According to ML-r²SCAN+rVV10 with HSE06 band edges, a SrF₂ (111) [Fm3̄m]/AlP (100) [F4̄3m] stack, coincidence cell 2 has a valence band step from AlP to SrF₂ of -5.44 eV.
According to ML-r²SCAN+rVV10 with HSE06 band edges, an Ar (111) [Fm3̄m]/BaSnO₃ (100) [Pm3̄m] stack has a valence band step from BaSnO₃ to Ar of -4.61 eV.